Machine-learning estimates, not calculations

{"compound": "wurtzite GaN", "system": "V_Ga-V_Ga pair", "method": "estimated HSE06", "fixed-charge binding energy (q = -1) [eV]": 1.04}